Estimates for ideal, clean interfaces

rhombohedral Zr$_{3}$O(0001) on a Cu3Au-type VIr$_{3}$(111) substrate was studied in ML-r²SCAN+rVV10, where its work of separation (WoS) equals 5.43 J m⁻².
Within ML-r²SCAN+rVV10, P4/mmm BaNb4O6(001) on Fm-3m LiI(100) (remark: this method failed a lab check: work of separation) is found to have a work of separation (WoS) of 0.79 J m⁻².